Values estimated by a neural network for known or invented materials (not calculations)

formula; symmetry; functional; remark; result
amorphous SiO2–HfO2 dielectric stack whose Nd–Sc–O interlayer contains 3.6×10¹⁴ cations per square centimetre (50% Nd and 50% Sc); -; ML-DFT (r2SCAN); "a learned potential made the glass; this method failed a lab check; the HfO2 is largely crystalline"; shift in threshold voltage -0.381 V
Si21.8Sc17.1O44.6N16.5 glass; -; an ML model of a learned potential; -; volumetric mass density 3.11 g/cm3
cubic Sr3Cs4S4O22; P4_332, cubic; ML-r2SCAN+U; -; average electron effective mass 1.29 m₀
monoclinic WSc8N10; C2/m, monoclinic; ML-r2SCANh; -; ion-clamped dielectric constant 9.1